Machine-learning estimates, not calculations

Crystal, Symmetry, System, Theory, Remark, Result
alpha-Al2O3, -, Cl on O's site next to interstitial Cr, estimated HSE06, -, defect-pair binding energy for Cl_O(+1) + Cr_i(+2) → Cl_O–Cr_i(+3) -0.66 eV
monoclinic ZrO2, -, Ba_Zr-C_O complex, ML-estimated HSE06, shallow levels aren't counted, thermodynamic charge transition level (+6/+4) from the valence band 0.6 eV
β-Ga2O3, -, Mo-on-Ga substitution immediately neighbouring one Ba atom in place of a host Ga atom, ML-estimated HSE06, -, charge-conserving binding energy for Ba_Ga(-1) + Mo_Ga(+1) → Ba_Ga–Mo_Ga(0) 0.53 eV
ZnSe, -, "+2 state of interstitially diffusing Be, zinc-blende", ML-HSE06, -, hopping barrier for long-range diffusion 0.71 eV
CaF2, Fm-3m, nearest-neighbour pair of Nb occupying one Ca site and the C-on-Ca substitution, surrogate HSE06, -, fixed-charge binding energy for C_Ca(+2) + Nb_Ca(+2) → C_Ca–Nb_Ca(+4) -0.35 eV
wurtzite BeO, -, interstitial As [-1], estimated r2SCAN, -, diffusion barrier 1.42 eV
diamond, -, phosphorus substituting for carbon next to titanium on the carbon site, ML-HSE06, shallow levels aren't counted, transition level above valence band (+1/0) 3.56 eV
monoclinic HfO2, -, Cr_i-K_i pair, ML-HSE06, shallow levels aren't counted, E(+4/+3) − E_VBM 1.93 eV
zinc-blende GaAs, -, one Mn atom in an interstitial position and the In-on-Ga substitution side by side, ML-predicted HSE06, shallow levels aren't counted, E(+1/0) − E_VBM 0.88 eV
HfSiO4, I41/amd, nearest-neighbor pair of a missing Hf atom and a Hf vacancy, ML-HSE06, shallow levels aren't counted, 0/-2 ionization level above the VBM 1.81 eV
TiSi2, -, "substitutional Cl on the Ti sublattice diffusing with a Ti vacancy, C54", ML-r2SCAN, -, migration barrier 3.84 eV
AlAs, F-43m, "sulfur migration by the interstitial mechanism, zinc-blende, charge +1", estimated r2SCAN, -, migration enthalpy 1.29 eV
bulk 2H-WSe2, -, 1NN complex of Ga at a site normally held by W with P occupying one Se site, surrogate HSE06, shallow levels aren't counted, ε(0/-1) above the valence band maximum 0.59 eV
CuAu-type InGaAs2, -, "C_As substitutional defect and La substituting for In side by side, an ordered alloy", estimated HSE06, -, binding energy with pair and constituents neutral 0.26 eV
zircon (ZrSiO4), -, Re on Si's site next to Re on Si's site, ML-HSE06, shallow levels aren't counted, location of ε(-1/-2) above the valence band edge 5.61 eV
bixbyite Y2O3, -, 1NN complex of Na at an interstitial site with the Cu interstitial, surrogate HSE06, -, binding energy of the pair in charge state +3 -0.43 eV
zinc-blende GaSb, -, Y_i^+3, surrogate r2SCAN, -, diffusion barrier 1.36 eV
alpha-quartz SiO2, P3221, one Nb atom in place of a host Si atom directly beside one Li atom in place of a host Si atom, ML-estimated HSE06, -, stabilization energy of the pair in Li_Si(+1) + Nb_Si(+1) → Li_Si–Nb_Si(+2) 0.47 eV
germanium, -, nearest-neighbor pair of an antimony atom occupying a germanium site and a fluorine atom occupying a germanium site, ML-HSE06, -, binding energy with the Fermi level at the valence band's top 0.45 eV
wurtzite AlN, P63mc, Sn-on-Al substitution as a nearest neighbour of Hf occupying one Al site, estimated HSE06, -, defect-pair binding energy for Hf_Al(0) + Sn_Al(-1) → Hf_Al–Sn_Al(-1) 1.21 eV
β-Si3N4, -, nearest-neighbour configuration of a single B atom replacing Si and the Si vacancy, ML-HSE06, -, charge-conserving binding energy for B_Si(-1) + v_Si(-1) → B_Si–v_Si(-2) 0.19 eV
zinc-blende GaP, -, "nearest-neighbor pair of an extra, interstitial C atom and the Ga vacancy", surrogate HSE06, -, binding energy (positive if they attract) (v_Ga(0) + C_i(+1) → v_Ga–C_i(+1)) 3.32 eV
GeO2, P3121, "migration of interstitial sulfur, α-quartz, charge -2", ML-r2SCAN, -, long-range migration barrier 0.51 eV
ZB InP, -, Be at a site normally held by In paired with the Ga-on-P substitution at nearest-neighbour distance, ML-estimated HSE06, shallow levels aren't counted, location of ε(+3/+1) above the valence band edge 0.41 eV